Estimates for ideal, clean interfaces

- Fm-3m Pt(111) on I41/amd Mg2NF(100): surrogate r²SCAN+rVV10 (remark: this method failed a lab check: work of separation) work of separation 2.06 J/m²
- trigonal SrMg2Sb2(0001) deposited on tetragonal CuAlS2(101): surrogate r²SCAN+rVV10 work of separation 0.65 J/m²
- orthorhombic Zr2Se(010) deposited on tetragonal ZnGeAs2(101): surrogate r²SCAN+rVV10 (remark: this method failed a lab check: work of separation) work of separation 1.88 J/m²
- NaTl-type LiGa(110) deposited on perovskite SrBiO3(010): surrogate r²SCAN+rVV10 (remark: this method failed a lab check: work of separation) work of separation 2.82 J/m²
- tetragonal NbP(101) deposited on monoclinic Zn2V2O7(021): surrogate r²SCAN+rVV10 (remark: this method failed a lab check: work of separation) work of separation 1.57 J/m²
- tetragonal WSi2(001) deposited on AlB2-type YSi2(10-10): surrogate r²SCAN+rVV10 work of separation 2.3 J/m²
- cubic ScSb(100) deposited on hexagonal MnTe(0001): surrogate r²SCAN+rVV10 (remark: this method failed a lab check: work of separation) work of separation 0.53 J/m²
- α-V3S(101) deposited on CsCl-type LiTl(110): surrogate r²SCAN+rVV10 work of separation 1.86 J/m²